Surrogate-model predictions for known or invented materials

When F4̄3m BeTe(110) on Pm3̄m LaAlO₃(110), coincidence cell 2 is calculated with ML-r2SCAN+rVV10 with HSE06 band edges, the valence band lineup (BeTe measured from LaAlO₃) is 3.6 eV.
We ran ML-r2SCAN+rVV10 with HSE06 band edges on P2₁/c Ba₃As₁₄(010) on P4₂/ncm AuBr(001) and found that its valence band lineup (Ba₃As₁₄ measured from AuBr) is 0.5 eV.
When P3̄m1 Mg₃Nb₆O₁₁(101̄0) on Pnma MoO₃(100) is calculated with ML-r2SCAN+rVV10 with HSE06 band edges, the valence band lineup (Mg₃Nb₆O₁₁ measured from MoO₃) is 2.5 eV.
When Cmc2₁ Bi₂SiO₅(100) on F4̄3m CdSe(100) is calculated with ML-r2SCAN+rVV10 with HSE06 band edges, the valence band lineup (Bi₂SiO₅ measured from CdSe) is -1.9 eV.
We ran ML-r2SCAN+rVV10 with HSE06 band edges on P4/ncc Sr3SiO5(110) on I41/amd BaCu2O2(100) and found that its valence band lineup (Sr₃SiO₅ measured from BaCu₂O₂) is -0.9 eV.
We ran ML-r2SCAN+rVV10 with HSE06 band edges on P63mc GaN(0001)A on P-3m1 CaMg2Sb2(0001) and found that its valence band lineup (GaN measured from CaMg₂Sb₂) is -1.8 eV.
We ran ML-r2SCAN+rVV10 with HSE06 band edges on P6₃/mmc BaNiO₃(101̄0) on P4₂/mnm Bi₂MgO₆(101) and found that its valence band lineup (BaNiO₃ measured from Bi₂MgO₆) is 0.0 eV.
When R3̄c LaAlO₃(101̄1) on P3̄m1 HfS₂(0001), coincidence cell 2 is calculated with ML-r2SCAN+rVV10 with HSE06 band edges, the valence band lineup (LaAlO₃ measured from HfS₂) is -0.4 eV.
When Cmcm SnSe(010) on P6₃/mmc MoSe₂(0001), coincidence cell 2 is calculated with ML-r2SCAN+rVV10 with HSE06 band edges, the valence band lineup (SnSe measured from MoSe₂) is 0.8 eV.
When Fm3̄m CaSe(100) on Ia3̄ Pr₂O₃(110) is calculated with ML-r2SCAN+rVV10 with HSE06 band edges (remark: 4f levels left out), the valence band lineup (CaSe measured from Pr₂O₃) is 1.9 eV.
When I4/mcm Ba₃SiO₅(110) on Cmce KO(111) is calculated with ML-r2SCAN+rVV10 with HSE06 band edges, the valence band lineup (Ba₃SiO₅ measured from KO) is -0.2 eV.
When P4̄m2 Ga₂AsP(100) [zincblende (110)] on Pnma Sr₂Si(100) is calculated with ML-r2SCAN+rVV10 with HSE06 band edges, the valence band lineup (Ga₂AsP measured from Sr₂Si) is -0.3 eV.